ML estimates for known or invented materials (not calculations)

Task: estimate the ML-r2SCAN result for tetragonal AgIr2V in P4/mmm.
Answer: saturation magnetisation μ_0M_s 0.039 T

Q: What does ML-r2SCAN give for tetragonal BIr2MgPd in P4/mmm?
A: The saturation magnetisation μ_0M_s is 0.074 T.